{"compound": "RaCa4Au2O8", "space_group": "I4/mmm", "system": "Au on Ra's site", "method": "ML-r2SCAN with HSE06 band edges", "remark": "further charges may be stable", "(0/+) level relative to the valence band maximum [eV]": 1.27}
{"compound": "Ca2Ni5O12", "space_group": "P-1", "system": "C replacing O (CO)", "method": "ML-r2SCAN with HSE06 band edges", "remark": "further charges may be stable", "(0/+) level relative to the valence band maximum [eV]": 1.47}
{"compound": "Li3P7", "space_group": "P2_12_12_1", "system": "O replacing P (OP)", "method": "ML-r2SCAN with HSE06 band edges", "remark": "further charges may be stable", "(0/+) level relative to the valence band maximum [eV]": 0.97}
{"compound": "SrWO4", "space_group": "P4/nbm", "system": "N replacing O (NO)", "method": "ML-hybrid DFT (HSE06)", "remark": "further charges may be stable", "(0/+) level relative to the valence band maximum [eV]": 1.93}
{"compound": "NaBiS2", "space_group": "R-3m", "system": "Na interstitial (Na_i)", "method": "ML-hybrid DFT (HSE06)", "remark": "further charges may be stable", "(0/+) level relative to the valence band maximum [eV]": 2.04}
{"compound": "NiBe2O3", "space_group": "Imm2", "system": "vanadium replacing Be", "method": "ML-r2SCAN with HSE06 band edges", "remark": "further charges may be stable", "(0/+) level relative to the valence band maximum [eV]": 2.74}
{"compound": "Cu2CdSiTe2Se2", "space_group": "Fmm2", "system": "Nd on Cu's site", "method": "ML-DD-RSH-CAM", "remark": "further charges may be stable; 4f levels left out", "(0/+) level relative to the valence band maximum [eV]": 1.19}
{"compound": "ZnHfN2", "space_group": "I4_1/amd", "system": "C replacing N (CN)", "method": "ML-hybrid DFT (HSE06)", "remark": "further charges may be stable", "(0/+) level relative to the valence band maximum [eV]": 0.24}
{"compound": "ordered Ga0.25Al0.75N", "space_group": "Pmn2_1", "system": "Ge replacing Ga (GeGa)", "method": "ML-r2SCAN with HSE06 band edges", "remark": "further charges may be stable", "(0/+) level relative to the valence band maximum [eV]": 4.50}
{"compound": "ordered Hg0.5Cd0.5Te0.5Se0.5", "space_group": "R3m", "system": "F replacing Se (FSe)", "method": "ML-hybrid DFT (HSE06)", "remark": "further charges may be stable", "(0/+) level relative to the valence band maximum [eV]": 0.38}
{"compound": "Sr3Si2As4", "space_group": "C2/c", "system": "Se on As's site", "method": "ML-r2SCAN+rVV10 with HSE06 band edges", "remark": "further charges may be stable", "(0/+) level relative to the valence band maximum [eV]": 1.47}
{"compound": "RbNaMoO4", "space_group": "Cc", "system": "interstitial H atom (H_i)", "method": "ML-hybrid DFT (HSE06)", "remark": "further charges may be stable", "(0/+) level relative to the valence band maximum [eV]": 4.11}